Every entry in this file is a machine-learned estimate of what the listed functional would return, not a calculated or measured result. Some random noise has been added.

Q: What is the estimated DFT-r2SCAN segregation energy (best interface site versus semiconductor bulk, negative values favour pile-up) for interstitial Ru at the boundary between Ge(100) and a film of ZrSi$_2$ (remark: an idealized interface)? A: -2.94 eV.
Next is a substitutional B atom at the interface of WB on Si(100) (remark: an idealized interface), where estimated DFT-r2SCAN puts the segregation energy (negative when the best interface site is more stable than a site inside the semiconductor) at -0.79 eV.
With exchange and correlation described by estimated DFT-r2SCAN, the segregation energy per dopant atom for one Al atom in place of a host Ge atom at the PdSi/Ge(111) interface (remark: an idealized interface) is -0.76 eV.
The estimated DFT-r2SCAN data give the interfacial segregation energy (energy at the preferred interface site, taking the semiconductor interior as zero) for B at a site normally held by Ge at the boundary between Ge(100) and a film of Ru (remark: an idealized interface) as -0.5 eV.
For one Cr atom in an interstitial position at the buried interface of ZrGe-covered SiGe(110) (remark: an idealized interface), estimated DFT-r2SCAN gives the best-site segregation energy as -2.1 eV.
Result for an interface between Nb and Si(110) containing a single Fe interstitial (remark: an idealized interface), estimated DFT-r2SCAN level, solute segregation energy (energy with the dopant at its preferred interface site less that with it in the semiconductor): -2.6 eV.
